Surrogate-model predictions for possibly hypothetical materials (not calculations):

With ML-r2SCAN meta-GGA, we obtain for CuFeCr4Se8 [F-43m] (at 300 K) an isotopically pure lattice thermal conductivity of 10.5 W/(m K).
With ML-r²SCAN+D3, we obtain for amorphous As45Si14Te32Se9 (remark: a learned potential made the glass) a formation energy of 0.04 eV/atom.
With ML-HSE06 hybrid DFT, we obtain for TlRb2CsI4 [#123] a predicted band gap of 3.74 eV.
Calculations on CoLa2Sb3(100) [#99] with ML-RPBE yield an adsorption energy of COOH by RPBE of -1.40 eV.
Calculations on Ca3Zn3TeO14P2(10-10) [#150] with ML-r²SCAN+rVV10 yield an ionization potential of 6.67 eV.
Calculations on K2VAs2 [Ibam] (at 300 K) with ML-r²SCAN+rVV10 yield an isotopically pure lattice thermal conductivity of 1.85 W/(m K).
Calculations on amorphous 34.6Al2O3-46.2SnO2-19.2In2O3 (mol%) with ML-r2SCAN meta-GGA (remark: a learned potential made the glass) yield a static dielectric constant of 12.4.
Calculations on MgSi2SnO6 [#38] with ML-r2SCAN meta-GGA yield a bulk modulus of 74 GPa.
Calculations on the monolayer SnO/Rh(100) interface with ML-r²SCAN+rVV10 yield a unrelaxed work of separation of 2.68 J/m².
Calculations on an a-Lu0.7Sn0.3O1.65 gate dielectric on Ge with ML-r²SCAN with hybrid band edges (remark: a learned potential made the glass; this method failed a lab check) yield an electron barrier of 1.40 eV.
With ML-r²SCAN+rVV10, we obtain for Eu2PBr2 [#119] a plasma frequency of 0.88 eV.
Calculations on ZrInCuSe3 [#11] with ML-r2SCAN meta-GGA yield a hole mass of 0.76 m_e.